Machine-learning estimates, not calculations

Compound, Space group, System, Functional, Remark, Result
monoclinic HfO2, P21/c, Mo on Hf's site next to Sn on Hf's site, surrogate HSE06, shallow levels aren't counted, Ec − ε(-3/-2) 0.67 eV
4H-silicon carbide, -, N replacing C neighboring Pt replacing C (N_C–Pt_C), ML-predicted HSE06, shallow levels aren't counted, donor ionization energy (0/+1) 1.28 eV